Machine-learning estimates, not calculations

surrogate r2SCAN+rVV10 gives a TbHg(100) (Pm-3m)/Nb3Te4(10-10) (P63/m) stack a work of separation of 2.24 J/m².
surrogate r2SCAN+rVV10 predicts that P63/mmc Mg(0001) on Fm-3m CeO2(110) (remark: this method failed a lab check: work of separation) has a work of separation of 1.63 J/m².
surrogate r2SCAN+rVV10 gives Pmmn RuB2(001) on Pnma SrCaSi(001) (remark: this method failed a lab check: work of separation) a work of separation of 2.38 J/m².
surrogate r2SCAN+rVV10 predicts that a LuPd(110) (Pm-3m)/barium nickelate (10-10) (P63/mmc) stack (remark: this method failed a lab check: work of separation) has a work of separation of 3.33 J/m².
surrogate r2SCAN+rVV10 predicts that a titanium trialuminide (001) (I4/mmm)/neodymium gallate (001) (Pnma) stack (remark: this method failed a lab check: work of separation) has a work of separation of 2.22 J/m².
surrogate r2SCAN+rVV10 gives a Ti2Se(100) (Pnnm)/nickel monoboride (010) (Cmcm) stack a work of separation of 2.91 J/m².
surrogate r2SCAN+rVV10 gives a nickel carbide (11-23) (R-3c)/VNi3(001) (I4/mmm) stack a work of separation of 5.51 J/m².
surrogate r2SCAN+rVV10 predicts that rhenium(0001) on top of potassium tantalate (110) (remark: this method failed a lab check: a work of adhesion's change between two substrates) has a work of separation of 0.93 J/m².
surrogate r2SCAN+rVV10 gives a palladium diarsenide (110) (Pa-3)/barium titanate (210) (P4mm) stack (remark: this method failed a lab check: work of separation) a work of separation of 0.9 J/m².
surrogate r2SCAN+rVV10 gives a HoMg(100) (Pm-3m)/dimolybdenum nitride (001) (I41/amd) stack a work of separation of 3.05 J/m².
surrogate r2SCAN+rVV10 gives Fm-3m Cs2PtCl6(110) on P41212 SiO2(100) a work of separation of 0.81 J/m².
surrogate r2SCAN+rVV10 gives an Ir3Si4(100) (Pnma)/barium peroxide (001) (I4/mmm) stack (remark: this method failed a lab check: work of separation) a work of separation of 2.59 J/m².